| Compound | Space group | System | Theory | Remark | Result |
|---|---|---|---|---|---|
| amorphous Ta60Nb23Si17 oxide | - | - | ML-r2SCAN with HSE06's shift | a learned potential made the glass; this method failed a lab check | estimated Tauc gap 4.50 eV |
| TaReTe₄ in bilayer form | - | - | ML-r2SCAN+rVV10 | this method failed a lab check | work of separation 0.347 J/m² |
| NiRhP (nickel rhodium phosphide) | P6̄2m | migration of the rhodium interstitial, path: the easiest | ML-r2SCAN on a learned potential's paths | - | migration barrier 0.76 eV |
| (112̄6)-oriented MgBi₂(PO₄)₃ surface | R3̄c | - | ML-r2SCAN meta-GGA | - | work function 6.45 eV |
| Lu3SbB | Pm-3m | - | ML-DFT (PBEsol) | - | formation energy -0.62 eV/atom |
| NaEr(SeO₄)₂ | P2₁/m | at 300 K | ML-r2SCAN meta-GGA | - | isotopically pure lattice thermal conductivity 1.48 W/(m K) |
| ZrON glass (37.6 at.% Zr, 36.8 at.% O and 25.6 at.% N) | - | - | ML-r2SCAN meta-GGA | a learned potential made the glass | static dielectric constant 29.0 |
| ZnSnO3 | R-3 | Sb on Sn's site | ML-HSE06 hybrid DFT | further charges may be stable | transition level above valence band (+1/0) 3.37 eV |
| Zr₃Ir–3C-SiC(100) interface | - | - | ML-r2SCAN with HSE06 band edges | this method failed a lab check | electron barrier 0.34 eV |
| La₃Dy₅Y₂O₁₅ (lanthanum dysprosium yttrium oxide) | P1̄ | - | ML-r2SCAN meta-GGA | without LO-TO splitting | highest zone-center phonon frequency 596 cm-1 |
| film of V(110) on N-terminated Ta₂N(0001) | - | - | ML-r2SCAN+rVV10 | this method failed a lab check | work of separation 5.45 J/m² |
| Mn-Ni-Ir compound MnNi₄Ir | Cmmm | (001)-oriented surface | ML-r2SCAN meta-GGA | - | work function 4.76 eV |
| LaPS | Pnma | - | ML-r2SCAN meta-GGA | - | bulk modulus 73 GPa |
| Hf₂TiSi₄Sb₂₅SeS₉ | R3m | - | ML-r2SCAN meta-GGA | - | estimated band gap 0.00 eV |
| CsAl4O(OH)3F8 | Cm | (111) surface | ML-r2SCAN meta-GGA | - | surface energy 0.69 J/m2 |
| Ba₅MnO₆ (barium manganese oxide) | C2/m | - | ML-r2SCAN meta-GGA | - | shear modulus 34.3 GPa |
| BeGa₄S₇ (beryllium gallium sulfide) | Imm2 | at 300 K | ML-r2SCAN meta-GGA | - | isotopically pure lattice thermal conductivity 12.7 W/(m K) |
| a-Mg₀.₆Sc₀.₄O₁.₂ on top of 4H-SiC | - | - | ML-r2SCAN with hybrid band edges | a learned potential made the glass; this method failed a lab check | electron barrier 0.36 eV |
| YVO₄ (yttrium vanadium oxide) | Cmcm | magnesium replacing yttrium (Mg_Y), in the growth that favours it most | ML-r2SCAN with HSE06 band edges | further charges may be stable | formation energy with Fermi level in mid gap 0.92 eV |
| BP | P4₂/mnm | fluorine in an interstitial position (Fᵢ) | an ML model of the study of a defect (r2SCAN, against HSE06's band edges, with one trapped carrier's self-interaction removed) | further charges may be stable | defect's formation energy in mid-gap, under the growth that favours it 3.33 eV |
| Sm-Sr-Sn compound SmSr₂Sn₂ | P4/nmm | (101)-oriented surface | an ML model of the study of adsorption in HSE06+D4 (starting from r2SCAN+rVV10's structures) | - | adsorption energy of CO by HSE06+D4 -1.58 eV |
| ScAl₃(111) [Pm3̄m] on a Ba₂PdF₆(100) [Cmce] substrate | - | - | ML-r2SCAN+rVV10 | this method failed a lab check | work of separation 1.43 J/m² |
| C₂₈H₃₄ | P1̄ | - | ML-r2SCAN+rVV10 | - | mean electron effective mass 4.0 m_e |
| MgSc4SnSe4S | P3m1 | - | ML-r2SCAN+rVV10 | - | formation energy -1.70 eV/atom |
| amorphous Ti48Ta45Sc7 oxide | - | - | ML-r2SCAN meta-GGA | a learned potential made the glass | static dielectric constant 23.3 |
| Se-Ge glass (45 at.% Ge, balance Se) | - | - | an ML model of a learned potential | - | density 4.56 g/cm³ |
| HfSe₃(001) [P2₁/m] on top of CuInS₂(110) [I4̄2d], coincidence cell 2 | - | - | ML-r2SCAN+rVV10 with HSE06 band edges | - | valence offset (film less substrate) -0.12 eV |
| Sn3Sb2SeI4 | R3m | - | ML-r2SCAN+rVV10 | - | mean electron effective mass 0.271 m_e |
| NaSbO3/La0.5Y0.5Al0.75Ga0.25O3 on K0.5Ag0.5Ta0.75Sb0.25O3(001) | - | - | an ML model of a dielectric-dependent hybrid + spin-orbit coupling | this method failed a lab check | hole barrier from the first layer into the second -0.51 eV |
| a-Zr₀.₇Os₀.₃O₁.₇₁N₀.₁₉ on top of 4H-SiC | - | - | ML-r2SCAN with hybrid band edges | a learned potential made the glass; this method failed a lab check | electron barrier -0.13 eV |
| Ba3Si2Te6 | R-3c | (10-10) surface | ML-r2SCAN meta-GGA | - | surface energy 0.27 J/m2 |
| La₂AlVO₆ (lanthanum aluminum vanadium oxide) | P2₁/c | at 300 K | ML-r2SCAN+U | - | isotopically pure lattice thermal conductivity 5.1 W/(m K) |